Estimated by a model fitted to DFT

P63/mcm Zr5Si3(10-10) on Pm-3m TbMg(100) by ML-r2SCAN+rVV10 → W_sep 2.79 J/m2
Pt₂Si(112) [I4/mmm] on KDyS₂(101̄4) [R3̄m] by ML-r2SCAN+rVV10 (remark: this method failed a lab check: work of separation) → W_sep 1.06 J/m2
Hf₃Te₂(001) [I4/mmm] on Al(111) [Fm3̄m] by ML-r2SCAN+rVV10 → W_sep 0.42 J/m2
TbZn(110) [Pm3̄m] on Sr₃SnO(110) [Pm3̄m] by ML-r2SCAN+rVV10 → W_sep 1.25 J/m2
C(111) [Fd3̄m] on CaSb₂O₆(112̄0) [P3̄1m] by ML-r2SCAN+rVV10 → W_sep 3.94 J/m2
Cu₂SnTe₃(010) [Imm2] on K₂S(111) [Fm3̄m] by ML-r2SCAN+rVV10 (remark: this method failed a lab check: work of separation) → W_sep 0.33 J/m2
Pd₄S(001) [P4̄2₁c] on MgCl₂(0001) [P3̄m1] by ML-r2SCAN+rVV10 (remark: this method failed a lab check: work of separation) → W_sep 0.43 J/m2
P63/mmc PtSn(10-11) on Fm-3m InTe(111) by ML-r2SCAN+rVV10 → W_sep 1.75 J/m2